# Learned estimates of DFT results for materials that may not exist (not calculations)

Within ML-HSE06+SOC, Cd₀.₃₁₂₅Mg₀.₆₈₇₅Te/MgTe, pseudomorphic on Cd₀.₃₁₂₅Mg₀.₆₈₇₅S₀.₁₈₇₅Te₀.₈₁₂₅(001) (remark: this method failed a lab check) is found to have a VBO (Cd₀.₃₁₂₅Mg₀.₆₈₇₅Te relative to MgTe) of 0.27 eV. AlAs₀.₁₈₇₅P₀.₈₁₂₅/Al₀.₃₁₂₅Ga₀.₆₈₇₅As, pseudomorphic on AlP(001) was studied in ML-HSE06+SOC (remark: this method failed a lab check), where its VBO (AlAs₀.₁₈₇₅P₀.₈₁₂₅ relative to Al₀.₃₁₂₅Ga₀.₆₈₇₅As) equals -0.97 eV. Within ML-HSE06+SOC, In₀.₈₁₂₅Al₀.₁₈₇₅As/In₀.₂₅Ga₀.₇₅Sb, pseudomorphic on InP(001) (remark: this method failed a lab check) is found to have a VBO (In₀.₈₁₂₅Al₀.₁₈₇₅As relative to In₀.₂₅Ga₀.₇₅Sb) of -0.97 eV. Within ML-HSE06+SOC, Hg₀.₀₆₂₅Zn₀.₉₃₇₅S₀.₈₇₅Se₀.₁₂₅/GaAs, pseudomorphic on ZnS₀.₅Se₀.₅(001) (remark: this method failed a lab check) is found to have a VBO (Hg₀.₀₆₂₅Zn₀.₉₃₇₅S₀.₈₇₅Se₀.₁₂₅ relative to GaAs) of -1.43 eV. Within ML-HSE06+SOC, In₀.₇₅Ga₀.₂₅As/AlAs₀.₅₆₂₅P₀.₄₃₇₅, pseudomorphic on AlP₀.₇₅Sb₀.₂₅(001) (remark: this method failed a lab check) is found to have a VBO (In₀.₇₅Ga₀.₂₅As relative to AlAs₀.₅₆₂₅P₀.₄₃₇₅) of 0.98 eV. In₀.₁₂₅Ga₀.₈₇₅N/Al₀.₇₅Ga₀.₂₅N, pseudomorphic on GaN(0001) was studied in ML-HSE06+SOC (remark: this method failed a lab check), where its VBO (In₀.₁₂₅Ga₀.₈₇₅N relative to Al₀.₇₅Ga₀.₂₅N) equals 0.59 eV. AlP0.6875Sb0.3125/Hg0.1875Mg0.8125S on Si0.75Ge0.25(001) was studied in ML-HSE06+SOC (remark: this method failed a lab check), where its VBO (AlP₀.₆₈₇₅Sb₀.₃₁₂₅ relative to Hg₀.₁₈₇₅Mg₀.₈₁₂₅S) equals 1.93 eV. CdSe/In0.0625Al0.9375As0.375Sb0.625 on GaSb(110) was studied in ML-HSE06+SOC (remark: this method failed a lab check), where its VBO (CdSe relative to In₀.₀₆₂₅Al₀.₉₃₇₅As₀.₃₇₅Sb₀.₆₂₅) equals -1.09 eV. GaAs₀.₄₃₇₅Sb₀.₅₆₂₅/CdS₀.₆₂₅Se₀.₃₇₅, pseudomorphic on InP(001) was studied in ML-HSE06+SOC (remark: this method failed a lab check), where its VBO (GaAs₀.₄₃₇₅Sb₀.₅₆₂₅ relative to CdS₀.₆₂₅Se₀.₃₇₅) equals 1.53 eV. Within ML-HSE06+SOC, In₀.₈₇₅Ga₀.₁₂₅As/In₀.₁₂₅Al₀.₈₇₅As₀.₄₃₇₅Sb₀.₅₆₂₅, pseudomorphic on GaAs₀.₁₈₇₅Sb₀.₈₁₂₅(001) (remark: this method failed a lab check) is found to have a VBO (In₀.₈₇₅Ga₀.₁₂₅As relative to In₀.₁₂₅Al₀.₈₇₅As₀.₄₃₇₅Sb₀.₅₆₂₅) of -0.04 eV. Within ML-HSE06+SOC, GaP0.375Sb0.625/In0.0625Ga0.9375As0.3125Sb0.6875 on GaSb(001) (remark: this method failed a lab check) is found to have a VBO (GaP₀.₃₇₅Sb₀.₆₂₅ relative to In₀.₀₆₂₅Ga₀.₉₃₇₅As₀.₃₁₂₅Sb₀.₆₈₇₅) of -0.02 eV. Al0.8125Ga0.1875As0.9375Sb0.0625/In0.4375Ga0.5625As0.4375P0.5625 on GaAs(001) was studied in ML-HSE06+SOC (remark: this method failed a lab check), where its VBO (Al₀.₈₁₂₅Ga₀.₁₈₇₅As₀.₉₃₇₅Sb₀.₀₆₂₅ relative to In₀.₄₃₇₅Ga₀.₅₆₂₅As₀.₄₃₇₅P₀.₅₆₂₅) equals -0.12 eV.